Calculated results with some random noise added

When Ti-vacancy-assisted migration of Ti-site W in TiO₂ in No. 136 (rutile, q=-2) is calculated with approximate HSE06, the E_mig along [0 0 1] is 1.88 eV. When K migration by the interstitial mechanism in YOF in R-3m (rhombohedral, charge +1) is calculated with approximate HSE06, the energy barrier for migration within the (0 0 1) plane is 2.4 eV. When Ar diffusing interstitially in Si in No. 227 (diamond-cubic, q=0) is calculated with approximate r²SCAN, the ΔE_m for 3D migration is 1.22 eV. When O-vacancy-assisted migration of O-site C in SnO in No. 129 (tetragonal, q=0) is calculated with approximate r²SCAN, the energy barrier for migration within the (0 0 1) plane is 1.1 eV. We ran approximate HSE06 on Ru diffusing interstitially in BeO in No. 186 (wurtzite, q=+1, unpaired electrons: 1) and found that its energy barrier for migration within the (0 0 1) plane is 1.21 eV. When Ga-vacancy-assisted migration of Ga-site Hf in GaAs in No. 216 (zinc-blende, q=-2) is calculated with approximate HSE06, the ΔE_m for 3D migration is 1.93 eV. When Br diffusing interstitially in Sc₂O₃ in No. 206 (bixbyite, q=+1) is calculated with approximate HSE06, the ΔE_m for 3D migration is 1.27 eV. When Ca diffusing interstitially in Si₃N₄ in No. 176 (β-phase, q=+2) is calculated with approximate r²SCAN, the E_mig along [0 0 1] is 0.14 eV. We ran approximate r²SCAN on W diffusing interstitially in ordered Hf₀.₅Zr₀.₅O₂ in No. 7 (ordered ferroelectric, q=+2) and found that its E_mig along [0 0 1] is 2.38 eV. We ran approximate r²SCAN on W diffusing interstitially in HfO₂ in No. 29 (polar orthorhombic, q=+6) and found that its E_mig along [0 0 1] is 2.61 eV. When Zn diffusing interstitially in In₂O₃ in No. 206 (bixbyite, q=+2) is calculated with approximate HSE06, the ΔE_m for 3D migration is 0.38 eV. When Au-vacancy-assisted migration of Au-site W in Au in No. 225 (fcc) is calculated with approximate r²SCAN, the ΔE_m for 3D migration is 1.36 eV.